Surrogate-model predictions

Calculations on a P6₃/mmc Ru (101̄0)/Fm3̄m YB₁₂ (100) stack with estimated r2SCAN+rVV10 yield an ideal work of separation of 4.9 J/m^2. With estimated r2SCAN+rVV10, we obtain for a P6₃/mmc Ta₃AlC₂ (0001)/Fm3̄m ScSb (100) stack an ideal work of separation of 2.8 J/m^2. With estimated r2SCAN+rVV10, we obtain for a P6/mmm NbAu₂ (112̄0)/P4/nmm BiOCl (001) stack (remark: this method failed a lab check: work of separation) an ideal work of separation of 0.7 J/m^2. Calculations on an Im3̄m Na (110)/Pm3̄m YB₆ (111) stack with estimated r2SCAN+rVV10 yield an ideal work of separation of 0.8 J/m^2. Calculations on a Cmcm VB (111)/P6₃/mmc BN (0001) stack with estimated r2SCAN+rVV10 (remark: this method failed a lab check: work of separation) yield an ideal work of separation of 0.3 J/m^2. With estimated r2SCAN+rVV10, we obtain for a Fm3̄m NbC (100)/R3̄m Bi₄Se₃ (0001) stack an ideal work of separation of 0.7 J/m^2. With estimated r2SCAN+rVV10, we obtain for a Pca2₁ CoAsS (010)/Cmcm La₃TaO₇ (100) stack an ideal work of separation of 0.7 J/m^2. With estimated r2SCAN+rVV10, we obtain for a Fm3̄m YSe (100)/Pm3̄m YZn (100) stack an ideal work of separation of 1.3 J/m^2. Calculations on P-3m1 NiTe2(0001) on I41/amd YSi2(101) with estimated r2SCAN+rVV10 yield an ideal work of separation of 1.2 J/m^2. With estimated r2SCAN+rVV10, we obtain for P-31m Ta2N(10-10) on I4/mcm TiSb2(112) an ideal work of separation of 3.3 J/m^2. With estimated r2SCAN+rVV10, we obtain for a R3̄c Ti₂O₃ (112̄0)/P4/mmm CoPt (001) stack an ideal work of separation of 2.9 J/m^2. With estimated r2SCAN+rVV10, we obtain for a R3̄m Bi (011̄2)/P2₁/c HfO₂ (111̄) stack (remark: this method failed a lab check: work of separation) an ideal work of separation of 0.4 J/m^2. With estimated r2SCAN+rVV10, we obtain for a P6₃/mmc Zr₂InN (101̄0)/Pm3̄m Ca₃SnO (110) stack (remark: this method failed a lab check: work of separation) an ideal work of separation of 0.9 J/m^2. With estimated r2SCAN+rVV10, we obtain for a Pm3̄m YbHg (111)/Immm Ti₃B₄ (001) stack an ideal work of separation of 2.1 J/m^2. With estimated r2SCAN+rVV10, we obtain for Sr (111) on a C (0001) (graphite type) substrate (remark: this method failed its lab check) an ideal work of separation of 0.7 J/m^2. Calculations on P-3m1 Co2AlSi2(0001) on P43212 Cu2S(102) with estimated r2SCAN+rVV10 (remark: this method failed a lab check: work of separation) yield an ideal work of separation of 1.8 J/m^2. With estimated r2SCAN+rVV10, we obtain for Sn(100) on Ti-ended Ti2AlC(0001) (211 MAX structure) (remark: this method has passed no lab check, and failed one on pairs that react) an ideal work of separation of 3.4 J/m^2. With estimated r2SCAN+rVV10, we obtain for a Pm3̄m ScPt (110)/P3₁21 GaPO₄ (101̄0) stack (remark: this method failed a lab check: work of separation) an ideal work of separation of 1.5 J/m^2. With estimated r2SCAN+rVV10, we obtain for a P6₂22 TaGe₂ (0001)/P6/mmm YGa₂ (112̄0) stack an ideal work of separation of 2.8 J/m^2. Calculations on a P6₃/mmc Er (101̄1)/Fm3̄m BaF₂ (110) stack with estimated r2SCAN+rVV10 (remark: this method failed a lab check: work of separation) yield an ideal work of separation of 0.9 J/m^2. With estimated r2SCAN+rVV10, we obtain for V (110) on an Al-ended aluminium diboride-type AlB₂ (0001) substrate (remark: this method has passed no lab check, and failed one on pairs that react) an ideal work of separation of 4.2 J/m^2. With estimated r2SCAN+rVV10, we obtain for an I4/mcm Ta₂B (211)/Fm3̄m Ag (110) stack an ideal work of separation of 2.6 J/m^2. Calculations on I4/mcm Zr2Si(101) on P4/mmm FeNi(001) with estimated r2SCAN+rVV10 yield an ideal work of separation of 3.4 J/m^2. With estimated r2SCAN+rVV10, we obtain for an Im3̄m V (100)/P6₃/mmc BaAgSb (101̄0) stack (remark: this method failed a lab check: work of separation) an ideal work of separation of 1.3 J/m^2. Calculations on an I4̄2d CdSnAs₂ (110)/R3̄m B (112̄0) stack with estimated r2SCAN+rVV10 yield an ideal work of separation of 1.5 J/m^2. Calculations on a Fm3̄m PtSn₂ (111)/I4₁/amd Sn (110) stack with estimated r2SCAN+rVV10 yield an ideal work of separation of 1.2 J/m^2. With estimated r2SCAN+rVV10, we obtain for a C2/m TaAs₂ (201̄)/Pm3̄m TiTc (100) stack an ideal work of separation of 3.8 J/m^2. Calculations on CuAu(101) on In2O3(11−20) (corundum structure) with estimated r2SCAN+rVV10 (remark: this method failed a lab check: a work of adhesion's change between two substrates) yield an ideal work of separation of 1.2 J/m^2. With estimated r2SCAN+rVV10, we obtain for a R3̄m Y₂C (101̄4)/I4̄2d ZnGeP₂ (110) stack (remark: this method failed a lab check: work of separation) an ideal work of separation of 2 J/m^2. Calculations on P-3m1 MgBr2(0001) on Cccm SrGa2Te4(110) with estimated r2SCAN+rVV10 yield an ideal work of separation of 0.1 J/m^2. Calculations on Co (0001) on a Si-ended W5Si3-type Mo₅Si₃ (110) substrate with estimated r2SCAN+rVV10 (remark: this method has passed no lab check, and failed one on pairs that react) yield an ideal work of separation of 4.2 J/m^2. Calculations on a P4₂/mnm MoO₂ (001)/Pnnm CuSe₂ (010) stack with estimated r2SCAN+rVV10 yield an ideal work of separation of 1 J/m^2.